Estimates only: a machine-learned model predicted what each named method would give, and no value below is a calculation or measurement. Some random noise has been added.

The dopant segregation energy (positive if the dopant prefers the semiconductor interior to every interface site) that surrogate r2SCAN assigns to Sb occupying one Si site sitting between the amorphous Ga0.9Al0.1O1.5 film and the Si(001) surface (remark: an idealized interface; a learned potential made the glass) is -0.3 eV.
For a film of Sr(001) on orthorhombic perovskite-type LaScO3(100) with B at 12.4 atoms per nm² at the interface (remark: not checked against measurements), the work of separation at the surrogate r2SCAN level of theory is about 0.7 J/m².
Method: surrogate r2SCAN+rVV10; property: relaxed work of separation (impurity left on the energetically preferred surface); structure: Ru(0001) on β-silicon nitride-type Si3N4(10-10) with H at a coverage of 1/3 ML where the two meet (remark: this method failed its lab check); value: 1.8 J/m2.
The short answer is that the surrogate HSE06 neutral-pair binding energy (positive when the pair is more stable than its separate neutral parts) for Au at an interstitial site with substitutional W on the Zr site as its nearest neighbour in ZrSiO4 (I41/amd) is about 0.9 eV.
Density functional theory with surrogate HSE06 puts the binding energy of the added interstitial for an interstitial Pt atom held at a vacancy decorated with two Se on adjacent substitutional sites in silicon (remark: all defects neutral) at 2.86 eV.
The table lists the surrogate r2SCAN impurity-modified work of separation for an overlayer of NiAl(110) on NiSi2(110) (fluorite structure) with 6.8e14 B atoms per square centimetre at the buried interface (remark: not checked against measurements) as 2.2 J/m².
Result for Li on the Mo sublattice with Sb on the Se sublattice as its nearest neighbour in monolayer MoSe2, surrogate HSE06 level, binding energy (neutral pair relative to its separate neutral parts, positive if bound): 0.8 eV.
